Estimated by a model fitted to DFT

According to ML-estimated r2SCAN+rVV10, tetragonal BaTiO3 (100) grown on rhombohedral TlErS2 (0001) has a work of interfacial separation of 0.29 J/m².

At the ML-estimated r2SCAN+rVV10 level, cubic RbF (100) grown on orthorhombic BaH2 (100) shows a work of interfacial separation of 0.42 J/m².

According to ML-estimated r2SCAN+rVV10, hexagonal WC (10-10) grown on orthorhombic CoB (001) has a work of interfacial separation of 4.46 J/m².

According to ML-estimated r2SCAN+rVV10, cubic HfRu (110) grown on trigonal Se (10-10) (remark: this method failed a lab check: work of separation) has a work of interfacial separation of 2.98 J/m².

At the ML-estimated r2SCAN+rVV10 level, cubic SrTiO3 (100) grown on trigonal Nd2O2Se (01-11) shows a work of interfacial separation of 1.55 J/m².

At the ML-estimated r2SCAN+rVV10 level, Fm-3m NaBr(110) on Fm-3m SrS(100) shows a work of interfacial separation of 0.4 J/m².

According to ML-estimated r2SCAN+rVV10, orthorhombic TiSi (001) grown on rhombohedral Y2C (0001) has a work of interfacial separation of 2.56 J/m².

According to ML-estimated r2SCAN+rVV10, Cmcm TiSi2(010) on R-3c GaF3(01-12) (remark: this method failed a lab check: work of separation) has a work of interfacial separation of 1.54 J/m².

According to ML-estimated r2SCAN+rVV10, Fm-3m Al(110) on P6/mmm ZrB2(11-20) has a work of interfacial separation of 3.1 J/m².

According to ML-estimated r2SCAN+rVV10, anti-ThCr2Si2-type Gd2BiO2 (001) grown on cubic AlSb (100) (remark: this method failed a lab check: work of separation) has a work of interfacial separation of 2.12 J/m².

According to ML-estimated r2SCAN+rVV10, Co(0001) on SnO2(101) (rutile structure) (remark: this method failed a lab check: a work of adhesion's change between two substrates) has a work of separation (WoS) of 2.33 J/m².

According to ML-estimated r2SCAN+rVV10, R3m MoS2(0001) on P-43m Cu3TaS4(110) has a work of interfacial separation of 0.39 J/m².

At the ML-estimated r2SCAN+rVV10 level, cubic CaS (100) grown on cubic GaSb (100) shows a work of interfacial separation of 0.45 J/m².

At the ML-estimated r2SCAN+rVV10 level, hexagonal Ru7B3 (0001) grown on cubic GaP (111)A (remark: this method failed a lab check: work of separation) shows a work of interfacial separation of 3.32 J/m².

According to ML-estimated r2SCAN+rVV10, hexagonal La10Si8O3 (10-10) grown on tetragonal PdHg (110) has a work of interfacial separation of 2.05 J/m².

According to ML-estimated r2SCAN+rVV10, Pb(111) on WSi2(101) (molybdenum disilicide structure) (remark: this method has passed no lab check, and failed one on pairs that react) has a work of separation (WoS) of 1.45 J/m².

At the ML-estimated r2SCAN+rVV10 level, bcc Na (110) grown on cubic ZrMo2 (110) shows a work of interfacial separation of 1.29 J/m².

According to ML-estimated r2SCAN+rVV10, tetragonal W2B (101) grown on cubic CoSi2 (110) has a work of interfacial separation of 4.45 J/m².

According to ML-estimated r2SCAN+rVV10, the interface between Cu3Au (111) and CoSi2 (111) (remark: this method has passed no lab check, and failed one on pairs that react) has a work of separation (WoS) of 2.84 J/m².

At the ML-estimated r2SCAN+rVV10 level, hexagonal Pt2Ge (10-10) grown on bcc Li (110) shows a work of interfacial separation of 2.7 J/m².

At the ML-estimated r2SCAN+rVV10 level, cubic KCl (100) grown on monoclinic HgCdO2 (010) shows a work of interfacial separation of 0.41 J/m².

According to ML-estimated r2SCAN+rVV10, orthorhombic Ru2Si (100) grown on orthorhombic Pt2Ge3 (100) has a work of interfacial separation of 4.06 J/m².

At the ML-estimated r2SCAN+rVV10 level, half-Heusler VFeSb (110) grown on cubic SrTiO3 (110) shows a work of interfacial separation of 1.96 J/m².

At the ML-estimated r2SCAN+rVV10 level, rhombohedral Sr3P2O8 (0001) grown on rhombohedral KPrTe2 (0001) shows a work of interfacial separation of 0.53 J/m².

At the ML-estimated r2SCAN+rVV10 level, Fm-3m NdSb(100) on P3121 BeF2(10-11) (remark: this method failed a lab check: work of separation) shows a work of interfacial separation of 0.67 J/m².

At the ML-estimated r2SCAN+rVV10 level, CuPd(110) on LaInO3(100) (orthorhombic perovskite structure) (remark: this method failed a lab check: a work of adhesion's change between two substrates) shows a work of separation (WoS) of 1.49 J/m².

At the ML-estimated r2SCAN+rVV10 level, P63/mmc Ta2GaC(0001) on 4H SiC(0001)A (remark: this method failed a lab check: work of separation) shows a work of interfacial separation of 5.37 J/m².

At the ML-estimated r2SCAN+rVV10 level, orthorhombic Cu3Sn (100) grown on hexagonal ZnO (10-10) (remark: this method failed a lab check: work of separation) shows a work of interfacial separation of 1.29 J/m².

According to ML-estimated r2SCAN+rVV10, Im-3m W(110) on Pa-3 ZnSe2(110) (remark: this method failed a lab check: work of separation) has a work of interfacial separation of 2.89 J/m².

At the ML-estimated r2SCAN+rVV10 level, the interface between Re (0001) and NaTaO3 (010) (remark: this method failed a lab check: a work of adhesion's change between two substrates) shows a work of separation (WoS) of 0.73 J/m².

At the ML-estimated r2SCAN+rVV10 level, hexagonal Mg (0001) grown on rhombohedral MoB2 (01-12) shows a work of interfacial separation of 2.67 J/m².

According to ML-estimated r2SCAN+rVV10, CrB-type TaB (010) grown on trigonal CaMg2N2 (10-11) (remark: this method failed a lab check: work of separation) has a work of interfacial separation of 1.85 J/m².